At the ML-r2SCAN with hybrid band edges level, the SiGe–a-Y0.9Sc0.1O2.4 interface (remark: a learned potential made the glass; this method failed a lab check) shows a conduction band lineup (Y0.9Sc0.1O2.4 measured from SiGe) of 2.1 eV.

At the ML-r2SCAN with hybrid band edges level, the InAs–a-Nd2Ti2O7 interface (remark: a learned potential made the glass; this method failed a lab check; 4f levels left out) shows a conduction band lineup (Nd2Ti2O7 measured from InAs) of 2.8 eV.

At the ML-r2SCAN with hybrid band edges level, the ML MoTe2–a-Hf0.9B0.1O1.67N0.19 interface (remark: a learned potential made the glass; this method failed a lab check) shows a conduction band lineup (Hf0.9B0.1O1.67N0.19 measured from MoTe2) of 1.7 eV.

At the ML-r2SCAN with hybrid band edges level, the ML MoTe2–a-Al0.5Ta0.5O1.71N0.19 interface (remark: a learned potential made the glass; this method failed a lab check) shows a conduction band lineup (Al0.5Ta0.5O1.71N0.19 measured from MoTe2) of 0.8 eV.